Q: What does ML-r2SCAN shifted to the HSE06 gap give for Ca<sub>4</sub>SnTe<sub>5</sub> (space group P2<sub>1</sub>/m)?
A: The optical anisotropy Δn in the long-wavelength limit is 0.127.

Task: estimate the ML-r2SCAN+U shifted to the HSE06 gap result for BaMnMoO<sub>6</sub> (space group P312).
Answer: optical anisotropy Δn in the long-wavelength limit 0.167

Task: estimate the ML-r2SCAN shifted to the HSE06 gap result for BeSi<sub>2</sub>As<sub>2</sub> (space group I-4m2).
Answer: optical anisotropy Δn in the long-wavelength limit 0.041

Task: estimate the ML-r2SCAN shifted to the HSE06 gap + spin-orbit coupling result for LaAcO<sub>2</sub>Te (space group I4mm).
Answer: optical anisotropy Δn in the long-wavelength limit 0.133

Q: What does ML-r2SCAN shifted to the HSE06 gap give for NdOBr (space group P4/nmm)?
A: The optical anisotropy Δn in the long-wavelength limit is 0.066.

Q: What does ML-r2SCAN shifted to the HSE06 gap give for Ba<sub>2</sub>LuHO<sub>3</sub> (space group I4mm)?
A: The optical anisotropy Δn in the long-wavelength limit is 0.0240.

Q: What does ML-r2SCAN shifted to the HSE06 gap + spin-orbit coupling give for Y2SeS2 (space group R-3m)?
A: The optical anisotropy Δn in the long-wavelength limit is 0.086.

Task: estimate the ML-r2SCAN+rVV10 shifted to the HSE06 gap result for FrLaS<sub>2</sub> (space group R-3m).
Answer: optical anisotropy Δn in the long-wavelength limit 0.062

Task: estimate the ML-r2SCAN+rVV10 shifted to the HSE06 gap result for K<sub>2</sub>NaInS<sub>4</sub> (space group I-42m).
Answer: optical anisotropy Δn in the long-wavelength limit 0.157

Q: What does ML-r2SCAN+rVV10 shifted to the HSE06 gap give for LiBiI<sub>4</sub> (space group C2/m)?
A: The optical anisotropy Δn in the long-wavelength limit is 0.126.

Q: What does ML-r2SCAN shifted to the HSE06 gap give for PtVO4 (space group I41md)?
A: The optical anisotropy Δn in the long-wavelength limit is 0.131.

Task: estimate the ML-r2SCAN+rVV10 shifted to the HSE06 gap result for Ba<sub>3</sub>Al<sub>2</sub>Sb<sub>4</sub> (space group C2/c).
Answer: optical anisotropy Δn in the long-wavelength limit 0.173

Task: estimate the ML-r2SCAN shifted to the HSE06 gap result for LaSnF7 (space group P21/c).
Answer: optical anisotropy Δn in the long-wavelength limit 0.0077

Task: estimate the ML-r2SCAN shifted to the HSE06 gap result for Na<sub>4</sub>Y<sub>4</sub>Te<sub>4</sub>SeS<sub>3</sub> (space group P-1).
Answer: optical anisotropy Δn in the long-wavelength limit 0.149

Task: estimate the ML-r2SCAN+U shifted to the HSE06 gap result for MgMn2AsO4 (space group C2).
Answer: optical anisotropy Δn in the long-wavelength limit 0.250

Q: What does ML-r2SCAN shifted to the HSE06 gap give for SrGeN2 (space group Pna21)?
A: The optical anisotropy Δn in the long-wavelength limit is 0.042.

Q: What does ML-r2SCAN+U shifted to the HSE06 gap give for CaMn2O4 (space group P21/m)?
A: The optical anisotropy Δn in the long-wavelength limit is 0.247.

Q: What does ML-r2SCAN+rVV10 shifted to the HSE06 gap give for ScCuSnS<sub>3</sub> (space group P2<sub>1</sub>/m)?
A: The optical anisotropy Δn in the long-wavelength limit is 0.117.

Q: What does ML-r2SCAN+rVV10 shifted to the HSE06 gap give for P<sub>2</sub>H<sub>4</sub>N<sub>12</sub> (space group P2<sub>1</sub>/c)?
A: The optical anisotropy Δn in the long-wavelength limit is 0.29.

Task: estimate the ML-r2SCAN shifted to the HSE06 gap result for YSc<sub>3</sub>Bi<sub>2</sub>Te<sub>2</sub>Rh<sub>4</sub> (space group Cc).
Answer: optical anisotropy Δn in the long-wavelength limit 0.043

Q: What does ML-r2SCAN+rVV10 shifted to the HSE06 gap give for C<sub>20</sub>H<sub>24</sub>Cl<sub>4</sub>N<sub>2</sub>O<sub>4</sub>Pd (space group P-1)?
A: The optical anisotropy Δn in the long-wavelength limit is 0.255.

Q: What does ML-r2SCAN shifted to the HSE06 gap give for MgGa2S4 (space group I-4)?
A: The optical anisotropy Δn in the long-wavelength limit is 0.0149.

Task: estimate the ML-r2SCAN+U shifted to the HSE06 gap result for Fe2V3P6O24Se (space group P1).
Answer: optical anisotropy Δn in the long-wavelength limit 0.095

Q: What does ML-r2SCAN+rVV10 shifted to the HSE06 gap give for YCuSnSe<sub>3</sub> (space group P2<sub>1</sub>/m)?
A: The optical anisotropy Δn in the long-wavelength limit is 0.137.

Q: What does ML-r2SCAN shifted to the HSE06 gap give for bismuth oxide fluoride (space group P2<sub>1</sub>)?
A: The optical anisotropy Δn in the long-wavelength limit is 0.067.

Q: What does ML-r2SCAN+U shifted to the HSE06 gap give for indium oxide hydroxide (space group Pmn2<sub>1</sub>)?
A: The optical anisotropy Δn in the long-wavelength limit is 0.0271.

Q: What does ML-r2SCAN+rVV10 shifted to the HSE06 gap give for Rh<sub>2</sub>SeSCl<sub>2</sub> (space group Cm)?
A: The optical anisotropy Δn in the long-wavelength limit is 0.40.

Q: What does ML-r2SCAN shifted to the HSE06 gap give for KSeO2F (space group P21/m)?
A: The optical anisotropy Δn in the long-wavelength limit is 0.212.

Task: estimate the ML-r2SCAN+rVV10 shifted to the HSE06 gap result for C<sub>13</sub>H<sub>12</sub>ClFO<sub>2</sub> (space group P-1).
Answer: optical anisotropy Δn in the long-wavelength limit 0.33

Q: What does ML-r2SCAN+U shifted to the HSE06 gap give for triclinic C7H9CoNO7 (space group No. 2)?
A: The optical anisotropy Δn in the long-wavelength limit is 0.30.

Task: estimate the ML-r2SCAN+rVV10 shifted to the HSE06 gap result for CoIn<sub>2</sub>Se<sub>4</sub> (space group I-4).
Answer: optical anisotropy Δn in the long-wavelength limit 0.032

Task: estimate the ML-r2SCAN shifted to the HSE06 gap result for FrBeF3 (space group C2/c).
Answer: optical anisotropy Δn in the long-wavelength limit 0.0045